Formula & Method & Remark & E$_c$(second layer) - E$_c$(first layer) [eV] \\
\hline
Ga$_{0.6875}$In$_{0.3125}$As/AlP, (001) orientation, at the in-plane lattice constant of AlAs$_{0.625}$P$_{0.375}$ & ML-HSE06+SOC & this method failed a lab check & -0.09 \\